## Fe4 Ge1 Si1 [#97]
ML-r²SCAN results
bulk modulus B_0: 161 GPa

## 1L-PtSe2 contacted by PtTe
ML-r2SCAN+rVV10 results
unrelaxed separation energy per unit area: 0.35 J/m2

## MgAg7 [Fm-3m]
ML-r²SCAN results
E_f: -0.05 eV per atom

## S4 Te4 V4 W1 [#194]
ML-r2SCAN+rVV10 results
G: 38.7 GPa

## Cu1 Pr2 Ru3 [#166]
ML-r²SCAN results
E_f: -0.13 eV per atom

## amorphous SiO2/HfO2 stack with an oxide layer whose cations are 50% sodium and 50% niobium
ML-r²SCAN results
remark: a learned potential made the glass; this method failed a lab check; the HfO2 is largely crystalline
gate threshold voltage shift: -1.029 V

## In7 K7 O16 Sc2 [#160]
ML-HSE results
predicted band-gap energy: 2.73 eV

## In0.125Al0.875As/InAs0.125P0.875 on In0.25Al0.75As0.25P0.75(001)
ML-HSE06 + spin-orbit coupling results
remark: this method failed a lab check
CBM of InAs0.125P0.875 relative to In0.125Al0.875As: -0.32 eV

## Ag1 Ba3 F1 O6 W1 [#4]
ML-r²SCAN results
hole eff. mass: 1.95 mₑ

## bismuth metaphosphate [#14], at 300 K
ML-r²SCAN results
lattice thermal conductivity κ_pure of isotopically pure material: 1.31 W/mK

## Bi2 Ca9 Te6 [#14]
ML-r2SCAN+rVV10 results
electron band mass: 0.59 mₑ

## Ag1 Ba3 W1 [#11]
ML-GGA-PBEsol results
bulk modulus B_0: 17.0 GPa

## Ca2Mn(LuO4)2·2H2O [P21/c]
ML-HSE results
predicted band-gap energy: 3.53 eV

## Cu1 Sr2 [#227]
ML-r²SCAN results
E_f: 0.04 eV per atom

## glassy Cr0.75Ti0.13Zr0.12
ML-r²SCAN results
remark: a learned potential made the glass; the modulus is about 15% above a fully relaxed glass's
Young's modulus: 98 GPa

## Ga3 O14 Sb1 Si2 Sr3 [#150], strontium diffusion via vacancies, ion charge: 2, path: the easiest
ML-HSE06 on a learned potential's paths results
migration barrier: 1.83 eV

## In1 Nb1 Pt6 [#123]
ML-r²SCAN results
unscreened plasma frequency: 2.19 eV

## ZrCr2/GaSb(110) Schottky junction
ML-r²SCAN results
interface energy: 0.20 J/m2

## silicon-hydrogen glass (78 at.% Si and 22 at.% H, density 2.146 g/cm³)
ML-r2SCAN+rVV10 results
remark: a learned potential made the glass
formation energy E_f: 0.24 eV per atom

## crystalline MoAlN2/HfO2 interface, with 2 interfacial O atoms per nm²
ML-r²SCAN results
remark: a learned potential made the glass
unrelaxed interfacial separation energy per unit area: 3.94 J/m2

## hexagonal NbN(10-10)/hexagonal Li3N(10-10)
ML-r2SCAN+rVV10 with HSE06 band edges results
remark: this method failed a lab check
Schottky barrier Φ_n: 1.01 eV

## Fe10 Ga3 Nb3 Ni2(1 1 0) surface [#225]
an ML model of the study of adsorption in HSE06+D4 (starting from r2SCAN's structures) results
CO adsorption energy (HSE06+D4): -2.65 eV

## Cu1 Ga2 N4 V1 [#121], Cu–Ga antisite pair, charge: 0
ML-r²SCAN results
close anti-site pair energy: 1.36 eV

## Ag2 Pt2 Sc1 Te2 Y1 [#160]
ML-HSE results
predicted band-gap energy: 0.06 eV

## Cu1 La1 Te2 [#122], neutral tellurium-site vacancy, Te-rich
ML-r²SCAN results
defect formation enthalpy ΔH_f: 2.95 eV

## Na1 Pd4 Si4 [#87]
ML-r²SCAN results
predicted band-gap energy: 0.00 eV

## Cd2 O3 S2 Sb1 Sc1 [#62]
ML-r2SCAN+D4 results
predicted band-gap energy: 2.10 eV

## O6 S1 Sr3 [#148], interstitial strontium, in the growth that favours it most
ML-r2SCAN with HSE06 band edges results
remark: further charges may be stable
formation energy (E_F = E_g/2): 4.48 eV

## Er0.8Ho0.2O1.09N0.27/InGaAs2 stack
ML-r2SCAN with hybrid band edges results
remark: a learned potential made the glass; this method failed a lab check; 4f levels left out
ΔE_c (barrier for electrons): 2.20 eV

## Cd1 Mg1 S2 [#160], interstitial cadmium
ML-r2SCAN+rVV10 with HSE06 band edges results
remark: further charges may be stable
(0/1+) CTL above the VBM: 2.51 eV

## Ag3Fe/Al2O3 interface
ML-r²SCAN results
remark: a learned potential made the glass
unrelaxed interfacial separation energy per unit area: 0.59 J/m2

## Ni3Nb2O8 [P-1]
ML-r²SCAN results
hole eff. mass: 5.7 mₑ